Estimates, from a fitted model

For each compound: ML-estimated band gap [eV]; ML-estimated melting point [kelvin]
Zn0.01Ga0.98P0.99Se0.02 | 2.3 1612
BaRb2Ta2S7 | 1.6 1298
nickel cobalt chromium sulfide Ni0.816Co0.034Cr2S4 | 0.66 1375
ScTb2O4F | 5.3 2326
Ti2La2Se2O5 | 1.3 1833
Zn0.986Te0.453Se0.302Sb0.259 | 1.5 1415
europous bromide | 3.5 1044
lanthanum yttrium oxide La1.84Y0.16O3 [P-3m1] | 5.4 2344
europium yttrium telluride EuYTe3 | 0.77 1541
aluminum nickel oxide Al2Ni3O6 [Cc] | 4.0 2192
LaLi2O5P | 7.1 1556
Cu3LiSn1.94Ba0.06O6 | 2.2 1417
Dy3Ge5N9O | 3.2 1786
CdSbO2Cl | 3.2 998
TaLa4Cl0.92Br0.08O8 | 4.3 2242
Fe1.5Sb0.5O4 | 1.8 1596